| formula | space group | functional | remark | result |
|---|---|---|---|---|
| Ru2Mg2Rb3CsO12 | P-6m2 | ML-r²SCAN | - | formation energy -1.48 eV/atom |
| a-Ga43Si46As11 | - | ML-r2SCAN+D3 | a learned potential made the glass | estimated band gap (tail states excluded) 1.72 eV |
| Tc3Co12Ba3As12P | Cmmm | ML-GGA-PBEsol | - | bulk modulus B0 109 GPa |
| Tb2NiMoO6 (terbium nickel molybdenum oxide) | P2_1/c | ML-r2SCAN+U | - | bulk modulus B0 184 GPa |
| Mg3Cr2S6 (magnesium chromium sulfide) | P-31c | ML-r²SCAN | - | estimated bandgap 1.57 eV |
| Co2Ni | I41/amd | ML-HSE | - | estimated bandgap 0.00 eV |
| P6/mmm SrPd5(10-10) on P63/mmc BN(0001) | - | ML-r2SCAN+rVV10 with HSE06 band edges | this method failed a lab check | n-type Schottky barrier 2.39 eV |
| NiTe2/ML MoTe2 junction | - | ML-r2SCAN+rVV10 with HSE06 band edges | this method failed a lab check | n-type Schottky barrier 0.74 eV |
| a-Al0.66Si0.34O1.364N0.204 | - | ML-r²SCAN | a learned potential made the glass | energy of formation per atom -2.77 eV/atom |
| amorphous As24Mg14Te62 | - | ML-r2SCAN+rVV10 | a learned potential made the glass | modulus of elasticity in tension 22.5 GPa |
| AlTaY4Si2O14 | P-1 | ML-r2SCAN+rVV10 | - | formation energy -3.60 eV/atom |
| Au2Pt3Ni3Zn6V2 | Cmcm | ML-r²SCAN | - | G 54 GPa |
| ordered Zr0.75Ti0.25Ge | Pnnm | ML-r²SCAN | - | orientation-averaged linear expansion coefficient α(300 K) 9.6 ×10⁻⁶ K⁻¹ |
| TiN(100)/ML ZrSe2 junction | - | ML-r2SCAN+rVV10 | - | work of adhesion W_adh for rigid separation 1.00 J/m2 |
| Tl2PbThSe4 (thallium lead thorium selenide) | P2/m | ML-r2SCAN+rVV10 | - | formation energy -1.10 eV/atom |
| Sr3Pd2Sb4 | C2/m | ML-r2SCAN+rVV10 | - | formation energy -0.93 eV/atom |